Predictions of a model fitted to DFT for real and hypothetical materials:

trigonal Sr4Cu7Sn11Au2 (space group P3) / ML-r2SCAN / bulk resistivity at room temperature: 30.7 μΩ·cm
MgPd11P2 (space group P4/mmm) / ML-r2SCAN / bulk resistivity at room temperature: 18.6 μΩ·cm
triclinic Nb2Te3 (space group P1) / ML-r2SCAN / bulk resistivity at room temperature: 240 μΩ·cm
LaTh2Cu13Pd2 (space group P-1) / ML-PBEsol+SOC / bulk resistivity at room temperature: 43.8 μΩ·cm
monoclinic Cu6Zn5Ge (space group P2/m) / ML-PBEsol / bulk resistivity at room temperature: 7.1 μΩ·cm
hexagonal Y4SnN3 (space group P63/mmc) / ML-PBEsol+SOC / bulk resistivity at room temperature: 26.8 μΩ·cm
orthorhombic AlSeBe (space group Cmcm) / ML-r2SCAN / bulk resistivity at room temperature: 25.3 μΩ·cm
Sr4Ge2As3Rh5 (space group P4mm) / ML-r2SCAN / bulk resistivity at room temperature: 42.5 μΩ·cm
Zr2NbBeB5 (space group Amm2) / ML-r2SCAN / bulk resistivity at room temperature: 9.6 μΩ·cm
TbOsPd3 (space group Pm-3m) / ML-r2SCAN / bulk resistivity at room temperature: 22.0 μΩ·cm
cubic HoSb (space group Fm-3m) / ML-PBEsol / bulk resistivity at room temperature: 19.9 μΩ·cm
orthorhombic BiTeIr3 (space group Cmce) / ML-r2SCAN / bulk resistivity at room temperature: 71 μΩ·cm
tetragonal MnFeZn2 (space group I4/mmm) / ML-PBEsol / bulk resistivity at room temperature: 10.1 μΩ·cm
SmIn5Ag2 (space group I4/mmm) / ML-PBEsol / bulk resistivity at room temperature: 16.1 μΩ·cm
Sc6As2SeS3 (space group C2/m) / ML-r2SCAN / bulk resistivity at room temperature: 32.2 μΩ·cm
cubic BaSrBi24Ir8 (space group Im-3m) / ML-r2SCAN / bulk resistivity at room temperature: 111 μΩ·cm
YThP2 (space group P4/mmm) / ML-r2SCAN / bulk resistivity at room temperature: 15.2 μΩ·cm
orthorhombic Ti2GeSi3 (space group Pmmn) / ML-r2SCAN / bulk resistivity at room temperature: 20.4 μΩ·cm
WSi12 (space group Im-3) / ML-PBEsol+SOC / bulk resistivity at room temperature: 65 μΩ·cm
MgAlSi2Ni2 (space group R3c) / ML-r2SCAN / bulk resistivity at room temperature: 8.1 μΩ·cm
ThSiSe (space group I4/mmm) / ML-PBEsol+SOC / bulk resistivity at room temperature: 26.0 μΩ·cm
hexagonal DyNi4C (space group P6/mmm) / ML-r2SCAN / bulk resistivity at room temperature: 31.8 μΩ·cm
tetragonal YTaAl (space group P4/nmm) / ML-r2SCAN / bulk resistivity at room temperature: 41.3 μΩ·cm
hexagonal Hf5Sn3B (space group P63/mcm) / ML-PBEsol+SOC / bulk resistivity at room temperature: 66 μΩ·cm
cubic Fe4AlGe (space group F-43m) / ML-r2SCAN / bulk resistivity at room temperature: 37.4 μΩ·cm
hexagonal Pd3Au3F4 (space group P-62m) / ML-PBEsol+SOC / bulk resistivity at room temperature: 32.2 μΩ·cm
Zr2Pd9Zn (space group I-4) / ML-r2SCAN / bulk resistivity at room temperature: 20.5 μΩ·cm
Sc3Cu2Ga3 (space group Cmcm) / ML-r2SCAN / bulk resistivity at room temperature: 46.4 μΩ·cm
orthorhombic NbAu2Ge (space group Cmcm) / ML-PBEsol / bulk resistivity at room temperature: 54 μΩ·cm
tetragonal Zn2Pd15Au3 (space group I4/mmm) / ML-r2SCAN / bulk resistivity at room temperature: 13.1 μΩ·cm
MgV2Ga4 (space group P-42m) / ML-r2SCAN / bulk resistivity at room temperature: 46.0 μΩ·cm
PtSeCl (space group Pmmn) / ML-r2SCAN / bulk resistivity at room temperature: 35.2 μΩ·cm